Properties predicted by machine learning

Zr2IrFCu2Ge2 (space group P-4m2, no. 115) was studied in ML-r2SCAN, where its imaginary part of the interband dielectric function at 0.75 eV equals 16.7.

the Ta-Pd-In compound Ta3Pd3In (space group Cmcm, no. 63) was studied in ML-r2SCAN, where its imaginary part of the interband dielectric function at 0.75 eV equals 56.

Within ML-r2SCAN, terbium tantalum germanide (Tb3Ta2Ge3) (space group Cmcm, no. 63) is found to have an imaginary part of the interband dielectric function at 0.75 eV of 29.8.

La4MgCuPd4Au2 (space group P3m1) was studied in ML-r2SCAN, where its imaginary part of the interband dielectric function at 0.75 eV equals 50.1.

Within ML-r2SCAN, SrTaAgMn2 (space group Imm2) is found to have an imaginary part of the interband dielectric function at 0.75 eV of 32.4.

Within ML-r2SCAN, BaGd2Mg3Fe4Sn2 (space group P-6m2) is found to have an imaginary part of the interband dielectric function at 0.75 eV of 28.9.

Within ML-r2SCAN, the Sc-Ti-Cr-Pd compound ScTi2CrPd16 (space group C2/m, no. 12) is found to have an imaginary part of the interband dielectric function at 0.75 eV of 49.5.

Within ML-r2SCAN, the Y-Au-Sc compound YAu3Sc3 (space group P2_1/m, no. 11) is found to have an imaginary part of the interband dielectric function at 0.75 eV of 46.9.

Y6Ga4CuAg6Pd (space group P-62m, no. 189) was studied in ML-r2SCAN, where its imaginary part of the interband dielectric function at 0.75 eV equals 43.1.

Within ML-r2SCAN, the Pd-Ti-Al compound PdTiAl4 (space group F-43m, no. 216) is found to have an imaginary part of the interband dielectric function at 0.75 eV of 38.9.

the Sc-In-Ag-Pt compound Sc5In2Ag5Pt8 (space group P4/mmm, no. 123) was studied in ML-r2SCAN, where its imaginary part of the interband dielectric function at 0.75 eV equals 50.0.

the Y-Mn-Ni compound YMn2Ni9 (space group P4/mmm, no. 123) was studied in ML-r2SCAN, where its imaginary part of the interband dielectric function at 0.75 eV equals 45.3.

Within ML-r2SCAN, Mn4CSb2N (space group Amm2) is found to have an imaginary part of the interband dielectric function at 0.75 eV of 40.1.

the Ca-Ni compound Ca2Ni3 (space group Cmce, no. 64) was studied in ML-r2SCAN, where its imaginary part of the interband dielectric function at 0.75 eV equals 42.5.

the Sr-Ru-Pt-Sn compound Sr2RuPtSn4 (space group Amm2, no. 38) was studied in ML-r2SCAN, where its imaginary part of the interband dielectric function at 0.75 eV equals 30.2.

the V-Pd-Pt compound V2PdPt (space group Cmmm, no. 65) was studied in ML-r2SCAN, where its imaginary part of the interband dielectric function at 0.75 eV equals 44.6.

Within ML-r2SCAN, Fe3Cu4B3P3O9 (space group P4/nmm) is found to have an imaginary part of the interband dielectric function at 0.75 eV of 7.4.

Within ML-r2SCAN, the Y-Mg-Bi compound YMg2Bi3 (space group Cmmm, no. 65) is found to have an imaginary part of the interband dielectric function at 0.75 eV of 27.5.

La2C2Se (space group C2/c) was studied in ML-r2SCAN, where its imaginary part of the interband dielectric function at 0.75 eV equals 17.9.

Within ML-r2SCAN, the Sc-Ir-Ga compound Sc3IrGa2 (space group P4/mmm, no. 123) is found to have an imaginary part of the interband dielectric function at 0.75 eV of 20.3.

the Sc-Zn-In compound Sc2Zn7In (space group P-4m2, no. 115) was studied in ML-r2SCAN, where its imaginary part of the interband dielectric function at 0.75 eV equals 37.8.

Within ML-r2SCAN, the Hf-Rh-Zn compound HfRhZn (space group Cmcm, no. 63) is found to have an imaginary part of the interband dielectric function at 0.75 eV of 28.1.

Zr3Sb25As14 (space group Immm) was studied in ML-r2SCAN+rVV10, where its imaginary part of the interband dielectric function at 0.75 eV equals 53.

Ca6OAl2 (space group P42/mnm) was studied in ML-r2SCAN, where its imaginary part of the interband dielectric function at 0.75 eV equals 18.6.